Cs$_2$PdIrO$_4$ (Amm2, #38) was studied in ML-DFT (r2SCAN) (remark: without LO-TO splitting), where its maximum zone-center phonon frequency (no LO-TO splitting) equals 754 cm^-1.

Within ML-DFT (r2SCAN), La3Al2 (P321) (remark: without LO-TO splitting) is found to have a maximum zone-center phonon frequency (no LO-TO splitting) of 238 cm^-1.

Within ML-DFT (r2SCAN), skutterudite rhodium triarsenide (remark: without LO-TO splitting) is found to have a maximum zone-center phonon frequency (no LO-TO splitting) of 292 cm^-1.

MgHgIn$_4$Se$_8$ (P4/mcc, #124) was studied in ML-r2SCAN+rVV10 (remark: without LO-TO splitting), where its maximum zone-center phonon frequency (no LO-TO splitting) equals 288 cm^-1.

Within ML-DFT (r2SCAN), Ba2Sr2Y2Lu2Se5S5 (I-4) (remark: without LO-TO splitting) is found to have a maximum zone-center phonon frequency (no LO-TO splitting) of 287 cm^-1.

Within ML-r2SCAN+U, CaVO(PO4) (C2/c) (remark: without LO-TO splitting) is found to have a maximum zone-center phonon frequency (no LO-TO splitting) of 1052 cm^-1.

FeWO$_2$ (P2/c, #13) was studied in ML-r2SCAN+U+rVV10 (remark: without LO-TO splitting), where its maximum zone-center phonon frequency (no LO-TO splitting) equals 616 cm^-1.

Cs2PdF4 (P4/mmm) was studied in ML-r2SCAN+rVV10 (remark: without LO-TO splitting), where its maximum zone-center phonon frequency (no LO-TO splitting) equals 529 cm^-1.

Sr3PtC2O9 (C2) was studied in ML-DFT (r2SCAN) (remark: without LO-TO splitting), where its maximum zone-center phonon frequency (no LO-TO splitting) equals 1469 cm^-1.

Within ML-DFT (r2SCAN), Ca$_2$In$_2$O$_5$ (Pbca, #61) (remark: without LO-TO splitting) is found to have a maximum zone-center phonon frequency (no LO-TO splitting) of 654 cm^-1.

ZnAlON (P4$_2$/m, #84) was studied in ML-DFT (r2SCAN) (remark: without LO-TO splitting), where its maximum zone-center phonon frequency (no LO-TO splitting) equals 840 cm^-1.

SrV6CrSi3B3O19 (P-42m) was studied in ML-r2SCAN+U (remark: without LO-TO splitting), where its maximum zone-center phonon frequency (no LO-TO splitting) equals 1122 cm^-1.

Within ML-DFT (r2SCAN), BaNd$_2$HgS$_5$ (I4/mcm, #140) (remark: without LO-TO splitting) is found to have a maximum zone-center phonon frequency (no LO-TO splitting) of 357 cm^-1.

AuMn$_4$ (Ccce, #68) was studied in ML-DFT (r2SCAN) (remark: without LO-TO splitting), where its maximum zone-center phonon frequency (no LO-TO splitting) equals 223 cm^-1.

Within ML-DFT (r2SCAN), Sr$_3$Sc(BO$_3$)$_3$ (R$\bar{3}$, #148) (remark: without LO-TO splitting) is found to have a maximum zone-center phonon frequency (no LO-TO splitting) of 1319 cm^-1.

Within ML-DFT (r2SCAN), aragonite-type europium(II) carbonate (remark: without LO-TO splitting) is found to have a maximum zone-center phonon frequency (no LO-TO splitting) of 1531 cm^-1.